Learned estimates of DFT results for materials that may not exist (not first-principles results):

According to ML-r²SCAN, TaWMo intermetallic [I4mm] has a daylight transmittance of a 10 nm film of 19.0 %.

At the ML-r²SCAN level, Hf3Sc3Mn2Nb2Rh6 [P6_3/mcm] shows a daylight transmittance of a 10 nm film of 20.0 %.

At the ML-r²SCAN level, Pd4Au5Si (palladium gold silicide) [P4/mmm] shows a daylight transmittance of a 10 nm film of 28.8 %.

According to ML-r²SCAN, Zr4Ga4FePt2 [Pmmm] has a daylight transmittance of a 10 nm film of 20.8 %.

At the ML-r²SCAN level, Zr2Ti2Ir [C2/m] shows a daylight transmittance of a 10 nm film of 20.4 %.

According to ML-r²SCAN, Ba2SrCa7 [Cmmm] has a daylight transmittance of a 10 nm film of 61.4 %.

At the ML-r²SCAN level, Ca2ZnAu3Ga4 intermetallic [P-4m2] shows a daylight transmittance of a 10 nm film of 29.1 %.

At the ML-r²SCAN level, ordered ThGaSi1.5Ge0.5Pt2 [Cmmm] shows a daylight transmittance of a 10 nm film of 26.9 %.